# ML estimates for materials that may not exist (not simulated directly)

When Fe and V on each other's sites in V2FeB2 (P4/mbm) (charge: 0) is calculated with ML-r²SCAN, the close anti-site pair energy is 1.59 eV.

When the S–Ge antisite pair in ordered Sr2GeSe0.5S3.5 (#42) (charge: 0) is calculated with ML-r2SCAN+rVV10, the close anti-site pair energy is 4.61 eV.

We ran ML-r2SCAN+rVV10 on the S–W antisite pair in WS2 (tungsten(IV) sulfide) (#194) (charge: 0) and found that its close anti-site pair energy is 9.91 eV.

When the Nb–Mg antisite pair in MgNb2O4 (#58) (charge: 0) is calculated with ML-r²SCAN, the close anti-site pair energy is 4.37 eV.

We ran ML-r²SCAN on the Sr–Ge antisite pair in SrGe2P2 (#105) (charge: 0) and found that its close anti-site pair energy is 3.36 eV.

We ran ML-r²SCAN on the Ti–Nb antisite pair in Nb3Ti2N (#213) (charge: 0) and found that its close anti-site pair energy is 0.06 eV.

We ran ML-r²SCAN on Zr and Rh on each other's sites in ZrRhGa5 (P4/mmm) (charge: 0) and found that its close anti-site pair energy is 1.85 eV.

We ran ML-r²SCAN on the Al–Si antisite pair in ScHfAlSi2 (#44) (charge: 0) and found that its close anti-site pair energy is 0.77 eV.

We ran ML-r²SCAN on Bi and Pd on each other's sites in MgPdBi2 (P3m1) (charge: 0) and found that its close anti-site pair energy is 1.52 eV.

We ran ML-r²SCAN on the Pd–Hf antisite pair in HfPd2Al5 (#139) (charge: 0) and found that its close anti-site pair energy is 1.60 eV.

We ran ML-r2SCAN+rVV10 on the Al–Y antisite pair in YAlAs2 (#122) (charge: 0) and found that its close anti-site pair energy is 1.71 eV.

When the Se–As antisite pair in Pd6As2Se (#12) (charge: 0) is calculated with ML-r²SCAN, the close anti-site pair energy is 0.34 eV.

When the La–Zn antisite pair in LaZnPO (#166) (charge: 0) is calculated with ML-r²SCAN, the close anti-site pair energy is 4.90 eV.

We ran ML-r²SCAN on the Ru–Mn antisite pair in MnRu3 (#187) (charge: 0) and found that its close anti-site pair energy is -0.22 eV.

We ran ML-r²SCAN on the Ba–Ir antisite pair in BaIrAl2 (#166) (charge: 0) and found that its close anti-site pair energy is 5.06 eV.

We ran ML-r2SCAN+rVV10 on O and Se on each other's sites in Ge8Se7O (P-1) (charge: 0) and found that its close anti-site pair energy is 0.98 eV.